Surrogate-model predictions (not simulated directly)

When Cd4TeOS2 [I-42m] (at 300 K) is calculated with ML-r²SCAN+rVV10, the κL (isotopically pure) is 3.14 W/(m·K).